Neural-network predictions for known or invented materials

ML-HSE run on Rb₂NaMnF₆ [I4/mmm] finished: normal-incidence reflectance below the band gap = 0.0363
ML-r²SCAN run on Sr₈GaCo₃P₁₆Ir₁₂ [Amm2] finished: atomisation energy per atom including spin-orbit effects = 4.97 eV per atom
ML-r²SCAN run on Rh6Ni [P63/m] finished: magnetic polarization J = 0.402 T
ML-r²SCAN+rVV10 run on Zn2H12C4S11N9 [P21] finished: minimum lattice thermal conductivity = 0.695 W/mK
ML-r²SCAN run on Th₇V₂Se₂ [Imm2] finished: N(EF) = 0.88 per eV per atom
ML-r²SCAN run on Pd₉Ag₂Sb [P3m1] finished: spectral position of the reflectivity minimum = 484 nm
ML-r²SCAN run on NbCrCoRh [Pmmm] finished: maximum ρλ over the transport axes = 20.9 ×10⁻¹⁶ Ω m²
ML-r²SCAN+rVV10 shifted to the HSE06 gap run on Se13H13BrO5 [Pc] finished: coefficient of direct absorption for 589 nm light = 0.0 per μm
ML-r²SCAN+rVV10 run on MgCdTe2 [Pmn21], at 300 K finished: upper cut-off frequency enclosing 50% of the integrated spectral thermal conductivity κ(ω) = 23.8 1/cm
ML-r²SCAN+rVV10 run on spinel AgInCr₄S₈ finished: net magnetization = 0.003 Bohr magnetons per atom
ML-r²SCAN run on Pt3CuAg [Cmcm] finished: √⟨v_F²⟩ = 4.33 ×10⁵ m/s
ML-r²SCAN run on CaRhRuO6 [P-31c], (0001) surface, from the bulk band edges finished: CBM depth below vacuum = 5.86 eV